Learned estimates of DFT results.

When the SrSn(010) (Cmcm)/GeO$_2$(10$\bar{1}$1) (P3$_1$21) interface is calculated with ML-r2SCAN+rVV10 (remark: this method failed a lab check), the work of separation is 2.06 J m-2.
When the PrBr$_3$(10$\bar{1}$0) (P6$_3$/m)/SrY$_2$O$_4$(001) (Pnma) interface is calculated with ML-r2SCAN+rVV10 (remark: this method failed a lab check), the work of separation is 0.58 J m-2.
When the PbF$_4$(001) (I4/mmm)/FeP$_2$(101) (Pnnm) interface is calculated with ML-r2SCAN+rVV10 (remark: this method failed a lab check), the work of separation is 2.76 J m-2.
We ran ML-r2SCAN+rVV10 on Pnma Nb2C(100) on R3m InSe(0001) (remark: this method failed a lab check) and found that its work of separation is 1.95 J m-2.